Estimates for ideal, clean interfaces

Crystal  Theory  Remark  Interfacial work of separation [J m-2]
film of orthorhombic Ag₃Sn (100) on rhombohedral RbSmO₂ (0001)  estimated r²SCAN+rVV10  this method failed a lab check: work of separation  0.37
film of cubic Ca (110) on cubic Pd₃Sn (111)  estimated r²SCAN+rVV10  -  2.2
film of orthorhombic LaOS (111) on monoclinic BiSe₂ (101̄)  estimated r²SCAN+rVV10  -  0.88
film of orthorhombic YSi (001) on C15 PrMg₂ (111)  estimated r²SCAN+rVV10  -  1.83
film of orthorhombic AgCuS (100) on rhombohedral InSe (0001)  estimated r²SCAN+rVV10  -  0.24
Fm-3m TiN(100) on Cmc21 Ge2ON2(100)  estimated r²SCAN+rVV10  this method failed a lab check: work of separation  2.5
film of CsCl-type SmRh (100) on orthorhombic ScSi (001)  estimated r²SCAN+rVV10  -  3.61
Cmcm Pd3Te2(010) on Fm-3m Ca(100)  estimated r²SCAN+rVV10  -  2.73